{"compound": "Sn₂OSe", "space_group": "I4̄2d", "method": "ML-DFT-HSE06", "ε_inf": 9.3}
{"compound": "film of a-Er₀.₇Si₀.₃ON₀.₄₃ on GaN", "method": "ML-r2SCAN with hybrid band edges", "remark": "a learned potential made the glass; this method failed a lab check; 4f levels left out", "conduction-band edge of Er₀.₇Si₀.₃O₁N₀.₄₃ above that of GaN [eV]": 1.66}
{"compound": "double-layer CuIO₃", "method": "ML-r2SCAN+rVV10", "remark": "this method failed a lab check", "work of adhesion [J/m^2]": 0.633}
{"compound": "Rb₂PbTe₂", "space_group": "Ibam", "system": "temperature: 300", "method": "ML-DFT-r2SCAN", "κL (avg., isotopically pure, 300 K, r2SCAN-BTE) [W m⁻¹ K⁻¹]": 0.38}
{"compound": "a-As₂₀Ga₅₂Ge₂₈", "method": "ML-r2SCAN+rVV10", "remark": "a learned potential made the glass", "mass per unit volume [g/cm^3]": 5.39}
{"compound": "K₆GaAg₂HF₁₀", "space_group": "P2₁/c", "method": "ML-DFT-r2SCAN", "electronic contribution to the dielectric constant from r2SCAN": 2.23}
{"compound": "ErCoB₄", "space_group": "Pbam", "method": "ML-DFT-r2SCAN", "formation energy [eV atom⁻¹]": -0.63}
{"compound": "K₂PuZrTe₄", "space_group": "P2/m", "method": "ML-r2SCAN+rVV10", "predicted energy band gap [eV]": 0.00}
{"compound": "film of a-P₀.₇Nb₀.₃O₂.₁₅ on InP", "method": "ML-r2SCAN with hybrid band edges", "remark": "a learned potential made the glass; this method failed a lab check", "conduction-band edge of P₀.₇Nb₀.₃O₂.₁₅ above that of InP [eV]": 2.41}
{"compound": "FeH₂C₆O₄S", "space_group": "C2/c", "method": "ML-r2SCAN+rVV10", "hole eff. mass [m_e]": 19.2}
{"compound": "C₁₀H₁₀I₂CuN₂", "space_group": "P2₁/c", "method": "ML-r2SCAN+rVV10", "predicted energy band gap [eV]": 1.30}
{"compound": "FrSn₃BiTe₆", "space_group": "Pmmn", "method": "ML-r2SCAN+rVV10", "bulk modulus B [GPa]": 21.5}